Estimated by a model fitted to DFT

- rhombohedral Sr₂NBr (101̄4)/trigonal HfS₂ (0001) interface: surrogate r²SCAN+rVV10 work of separation 0.53 J/m²
- rhombohedral PtCoO₂ (011̄2)/monoclinic NdPO₄ (001) interface: surrogate r²SCAN+rVV10 (remark: this method failed a lab check: work of separation) work of separation 1 J/m²
- orthorhombic ScGe (001)/rhombohedral GaF₃ (011̄2) interface: surrogate r²SCAN+rVV10 (remark: this method failed a lab check: work of separation) work of separation 1.55 J/m²
- tetragonal MoSi₂ (001)/hexagonal Sr (101̄0) interface: surrogate r²SCAN+rVV10 work of separation 2.24 J/m²
- tetragonal BaTe₃ (001)/orthorhombic GeSe (001) interface: surrogate r²SCAN+rVV10 work of separation 0.31 J/m²
- cubic V₃Ge (110)/monoclinic Lu₂Si₂O₇ (010) interface: surrogate r²SCAN+rVV10 (remark: this method failed a lab check: work of separation) work of separation 2.09 J/m²
- orthorhombic MgSiN₂ (010)/orthorhombic Ca₂Ge (001) interface: surrogate r²SCAN+rVV10 work of separation 1.11 J/m²
- cubic TbZn (110)/monoclinic NdCuS₂ (001) interface: surrogate r²SCAN+rVV10 (remark: this method failed a lab check: work of separation) work of separation 1.73 J/m²
- W (110) bonded to PtSi (011) (MnP type): surrogate r²SCAN+rVV10 (remark: this method has passed no lab check, and failed one on pairs that react) work of separation 3.83 J/m²
- hexagonal Be (0001)/hexagonal YCu₅ (101̄0) interface: surrogate r²SCAN+rVV10 work of separation 2.86 J/m²
- Pmn21 WTe2(001) on Pm-3m CoGa(110): surrogate r²SCAN+rVV10 work of separation 0.69 J/m²
- trigonal Sc₂C (0001)/hexagonal Y₅Si₃ (101̄0) interface: surrogate r²SCAN+rVV10 work of separation 2.57 J/m²
- orthorhombic Ir₂Si (100)/tetragonal NbPd₃ (101) interface: surrogate r²SCAN+rVV10 work of separation 5.63 J/m²
- tetragonal MnPd (110)/tetragonal CuInSe₂ (110) interface: surrogate r²SCAN+rVV10 (remark: this method failed a lab check: work of separation) work of separation 1.62 J/m²
- W (111) [Im3̄m]/cubic Ti₃InN (111) interface: surrogate r²SCAN+rVV10 work of separation 4.16 J/m²
- hexagonal MgMoN₂ (101̄2)/orthorhombic KAuO₂ (011) interface: surrogate r²SCAN+rVV10 work of separation 0.78 J/m²
- Fd-3m LiGa(111) on Fm-3m BaS(100): surrogate r²SCAN+rVV10 (remark: this method failed a lab check: work of separation) work of separation 0.63 J/m²
- hexagonal NdGa₂ (0001)/tetragonal Sn (101) interface: surrogate r²SCAN+rVV10 work of separation 2.12 J/m²
- cubic V₃Sn (100)/cubic RuGe (100) interface: surrogate r²SCAN+rVV10 (remark: this method failed a lab check: work of separation) work of separation 4.59 J/m²
- Fm-3m Cu(111) on C2/c CaGa4O7(20-1): surrogate r²SCAN+rVV10 (remark: this method failed a lab check: work of separation) work of separation 1 J/m²
- Be (0001) bonded to ZnAl₂O₄ (001) (spinel type): surrogate r²SCAN+rVV10 (remark: this method failed a lab check: a work of adhesion's change between two substrates) work of separation 0.93 J/m²
- tetragonal WSi₂ (101)/tetragonal TbPO₄ (100) interface: surrogate r²SCAN+rVV10 (remark: this method failed a lab check: work of separation) work of separation 0.88 J/m²
- cubic NaBr (100)/cubic NiO (100) interface: surrogate r²SCAN+rVV10 work of separation 0.47 J/m²
- cubic CsPbCl₃ (100)/rhombohedral CaCN₂ (112̄0) interface: surrogate r²SCAN+rVV10 work of separation 0.78 J/m²
- monoclinic Nb₂Se (100)/hexagonal Hf₅Al₃N (101̄0) interface: surrogate r²SCAN+rVV10 work of separation 2.49 J/m²
- P-6m2 ZrTe(11-20) on Pm-3m TiIr3(100): surrogate r²SCAN+rVV10 work of separation 3.43 J/m²
- orthorhombic Pd₇Se₄ (100)/tetragonal TiAl₃ (112) interface: surrogate r²SCAN+rVV10 work of separation 3.1 J/m²
- Rh (111) bonded to HfC (001) (rock salt type): surrogate r²SCAN+rVV10 (remark: this method has passed no lab check, and failed one on pairs that react) work of separation 3.8 J/m²
- F-43m ScNiSb(110) on Cc Cu2SiSe3(010): surrogate r²SCAN+rVV10 work of separation 1.52 J/m²
- Pt(111) on SiO2(100) (rutile structure): surrogate r²SCAN+rVV10 (remark: this method failed a lab check: a work of adhesion's change between two substrates) work of separation 0.4 J/m²
- Ti (0001) bonded to MoN (0001) (δ-MoN type): surrogate r²SCAN+rVV10 (remark: this method has passed no lab check, and failed one on pairs that react) work of separation 5.88 J/m²
- Ir (001) bonded to MoC (101̄1) (tungsten carbide type): surrogate r²SCAN+rVV10 (remark: this method has passed no lab check, and failed one on pairs that react) work of separation 5.48 J/m²